Estimates, from a fitted model

# ML-estimated Debye temperature [K]; ML-estimated bulk modulus [GPa]; ML-estimated enthalpy of formation [eV per atom]; ML-estimated volume per atom [Å³]
K0.25As0.75F: 195 16.2 -1.72 19.3
Na0.25Rb1.75O: 189 28.2 -1.23 24
Sr3Ca2Ba5Zn6Si8: 275 42.8 -0.45 27
Rh6TbTl4: 225 140 -0.27 18.0
BaMo2: 180 68 0.28 24
Ga4Sn3Zr3: 327 94 -0.57 19.9
P-3m1 Rh2Ga2Ge: 337 156 -0.62 15.0
Fe3MnRh: 387 136 -0.12 13.0
BaNi1.395Co0.465As2: 255 66 -0.71 20
TaCoO2: 389 214 -2.01 11.3
BiP: 184 43.8 -0.02 26
Mn3O2W6: 321 267 -0.40 13.2
In4Si3Ni6Se18: 209 41.5 -0.52 22
EuZn3: 244 52 -0.31 21
Pnma Lu0.63Sc0.37MnSi: 373 110 -0.64 16.9
CsI5Te: 95.1 9.3 -0.60 45